Surrogate-model predictions

Pnma NdScO3(100) on F-43m BeTe(110) | ML-estimated r²SCAN+rVV10 | work of separation: 1.7 J/m²
cubic MgAg(110)/cubic LaNi₂(111) stack | ML-estimated r²SCAN+rVV10 | work of separation: 2.1 J/m²
orthorhombic BaI₂(101)/monoclinic Te₂O₅(001) stack | ML-estimated r²SCAN+rVV10 | work of separation: 0.6 J/m²
Mn5Si3-type Y₅Si₃(10-10)/rock-salt ThSe(100) stack | ML-estimated r²SCAN+rVV10 | work of separation: 1.6 J/m²
tetragonal Zr₃Ge(100)/hexagonal Zr(0001) stack | ML-estimated r²SCAN+rVV10 | work of separation: 3.3 J/m²
orthorhombic Fe₃C(010)/tetragonal PdHg(101) stack | ML-estimated r²SCAN+rVV10 | work of separation: 3.1 J/m²
hexagonal Ho(10-10)/orthorhombic IrGe(011) stack | ML-estimated r²SCAN+rVV10 | work of separation: 4.1 J/m²
TiAl(101)/RhSi(001) | ML-estimated r²SCAN+rVV10 (remark: this method has passed no lab check, and failed one on pairs that react) | work of separation: 3.5 J/m²
hexagonal Tm(0001)/α-Ti₃AlC₂(0001) stack | ML-estimated r²SCAN+rVV10 | work of separation: 3.3 J/m²
Fm-3m ZrN(100) on P21212 As2SO6(001) | ML-estimated r²SCAN+rVV10 (remark: this method failed a lab check: work of separation) | work of separation: 2 J/m²
orthorhombic NbB(001)/cubic TmAu(111) stack | ML-estimated r²SCAN+rVV10 | work of separation: 3.1 J/m²
P4132 Ta3Al2C(110) on Pm-3m YbPd(110) | ML-estimated r²SCAN+rVV10 | work of separation: 2.9 J/m²
pyrochlore Gd₂Ti₂O₇(110)/cubic RbAu(110) stack | ML-estimated r²SCAN+rVV10 | work of separation: 0.7 J/m²
pyrochlore Bi₂Ru₂O₇(100)/C15 YNi₂(100) stack | ML-estimated r²SCAN+rVV10 | work of separation: 5.2 J/m²
Im-3m Li(110) on Fm-3m Ca(111) | ML-estimated r²SCAN+rVV10 | work of separation: 1 J/m²
I41/amd BaCu2O2(100) on Pnma LaBO3(011) | ML-estimated r²SCAN+rVV10 | work of separation: 1.4 J/m²
Mn5Si3-type Y₅Si₃(10-10)/tetragonal BaNb₄O₆(100) stack | ML-estimated r²SCAN+rVV10 | work of separation: 2.5 J/m²
orthorhombic Y₃TaO₇(010)/orthorhombic Bi₂SiO₅(100) stack | ML-estimated r²SCAN+rVV10 | work of separation: 1.5 J/m²
Pnma PrScO3(101) on I4/m Ba2CaWO6(001) | ML-estimated r²SCAN+rVV10 | work of separation: 2.3 J/m²
hexagonal BN(0001)/cubic InAs(111)A stack | ML-estimated r²SCAN+rVV10 | work of separation: 0.3 J/m²
tetragonal MnF₂(110)/zircon-type TbVO₄(100) stack | ML-estimated r²SCAN+rVV10 | work of separation: 0.8 J/m²
fcc Cu(100)/kagome CoSn(10-10) stack | ML-estimated r²SCAN+rVV10 | work of separation: 3 J/m²
tetragonal Ba₄As₂O(101)/orthorhombic SrCaSi(100) stack | ML-estimated r²SCAN+rVV10 | work of separation: 1.1 J/m²
cubic LaTe(100)/TaN(11-20) (P-62m) stack | ML-estimated r²SCAN+rVV10 | work of separation: 2.3 J/m²